Bi₃O₇Pt (C222₁); ML-r2SCAN meta-GGA; reflectance (λ = 650 nm) 18.5 %
CoLaSi₂Sr (I422); ML-r2SCAN+rVV10; reflectance (λ = 650 nm) 46.1 %
OPt₂Sn₈ (C2/m); ML-r2SCAN meta-GGA; reflectance (λ = 650 nm) 64.4 %
B₆Mg₂W (P6/mmm); ML-r2SCAN meta-GGA; reflectance (λ = 650 nm) 39.6 %
AlHf₂In₃ (Pmm2); ML-r2SCAN meta-GGA; reflectance (λ = 650 nm) 55.2 %
Al₅Cu₂Sr (Immm); ML-r2SCAN meta-GGA; reflectance (λ = 650 nm) 58.0 %
Sc8Al8Sb7AsIr8 (I212121); ML-r2SCAN meta-GGA; reflectance (λ = 650 nm) 41.2 %
NiRuY (Imma); ML-r2SCAN meta-GGA; reflectance (λ = 650 nm) 65.3 %
AgBa₃Co (P2₁/m); ML-r2SCAN meta-GGA; reflectance (λ = 650 nm) 50.8 %
Cu₉Ga₃In₄Mn (P3m1); ML-r2SCAN meta-GGA; reflectance (λ = 650 nm) 70.3 %
Ag₇AlGa₄ (C2/m); ML-r2SCAN meta-GGA; reflectance (λ = 650 nm) 77.9 %
Ti3BSi (Cmcm); ML-r2SCAN meta-GGA; reflectance (λ = 650 nm) 49.9 %
YPt2B2As (I4/mmm); ML-r2SCAN meta-GGA; reflectance (λ = 650 nm) 46.0 %
Cu₄Ru₉Y₂ (P3̄m1); ML-r2SCAN meta-GGA; reflectance (λ = 650 nm) 67.1 %
Ba₆BeIr₂NdO₁₀ (Pmmm); ML-r2SCAN meta-GGA; reflectance (λ = 650 nm) 17.5 %
YCu2GaAl (P4/nmm); ML-r2SCAN meta-GGA; reflectance (λ = 650 nm) 67.6 %
AuFe₂Mg₆ (Immm); ML-r2SCAN meta-GGA; reflectance (λ = 650 nm) 66.9 %
Mo3NiC (Cmcm); ML-r2SCAN meta-GGA; reflectance (λ = 650 nm) 61.6 %
MgNiAgIr6PdPt6 (Cm); ML-r2SCAN meta-GGA; reflectance (λ = 650 nm) 73.7 %
P₃Sc₈Te₄ (C2/m); ML-r2SCAN meta-GGA; reflectance (λ = 650 nm) 32.2 %
Ag₂GaPt (I4/mmm); ML-r2SCAN meta-GGA; reflectance (λ = 650 nm) 66.5 %
Cu₅Rh₅Sb₆Si₃ (C2/c); ML-r2SCAN meta-GGA; reflectance (λ = 650 nm) 52.7 %
Ta2Ru3Sn (P4/mmm); ML-r2SCAN meta-GGA; reflectance (λ = 650 nm) 50.0 %
In₅Pd₄Sn (P4/mmm); ML-r2SCAN meta-GGA; reflectance (λ = 650 nm) 73.7 %
As₂CuInZr₄ (P6̄m2); ML-r2SCAN meta-GGA; reflectance (λ = 650 nm) 46.8 %
Re₄Sb₃Sn₂ (Pmmm); ML-r2SCAN+rVV10; reflectance (λ = 650 nm) 49.4 %
TaNi8Te2 (C2/m); ML-r2SCAN meta-GGA; reflectance (λ = 650 nm) 57.8 %
GeSe₈Ti₃ (R3̄m); ML-r2SCAN+rVV10; reflectance (λ = 650 nm) 37.5 %
Ir₁₂Nb₃RuScTa₃ (Cmm2); ML-r2SCAN meta-GGA; reflectance (λ = 650 nm) 56.3 %
AuCuSbTe (R3̄m); ML-r2SCAN meta-GGA; reflectance (λ = 650 nm) 69.9 %
ScRh6As4 (P-6m2); ML-r2SCAN meta-GGA; reflectance (λ = 650 nm) 50.0 %
AuP₂Sb₂ (C2/m); ML-r2SCAN+rVV10; reflectance (λ = 650 nm) 57.1 %